# Estimates from a network trained on simulations

CaInAlSiO6 (P21) / ML-r2SCAN / V/N 10.2 Å³/atom
Cs$_{2}$NiCdBr$_{6}$ (No. 166) / ML-r2SCAN+rVV10 / V/N 32 Å³/atom
Li$_{3}$Nd$_{2}$Te$_{12}$Se$_{2}$ (No. 115) / ML-vdW-DF3-opt2 / V/N 29 Å³/atom
YHf$_{2}$ScAlGa$_{9}$ (No. 123) / ML-r2SCAN / V/N 18 Å³/atom